# Approximate values from a learned model for real and hypothetical materials (not simulated directly)

| Compound | Space group | Functional | Remark | Result |
|---|---|---|---|---|
| KCrNiW3O12 | P2/c | ML-r²SCAN+U and HSE06 | - | high-frequency dielectric constant 4.24 |
| In0.375Ga0.625As/GaAs on Ge(110) | - | ML-HSE06 with spin–orbit coupling | this method failed a lab check | valence band offset of In0.375Ga0.625As with respect to GaAs 0.20 eV |
| La3Ag4Si4 | Immm | ML-DFT (r2SCAN) | - | bare plasma frequency ωpl 2.79 eV |
| GeSiAs2 | R3m, #160 | ML-DD-RSH-CAM with spin-orbit coupling | - | predicted VBM–CBM gap 0.85 eV |
| Im-3m V(110) on F-43m BeS(110) | - | ML-r²SCAN+rVV10 | this method failed a lab check | work of separation 2.18 J/m² |
| MgV4O8 | C2 | ML-r²SCAN+U | - | mh* 4.9 m_0 |
| ReB2/AlGaAs2(110) | - | ML-r²SCAN with HSE06 band edges | this method failed a lab check | Schottky barrier to the conduction band 0.64 eV |
| Ru2Si/GaAs(001) | - | ML-DFT (r2SCAN) | - | interfacial energy 1.13 J/m² |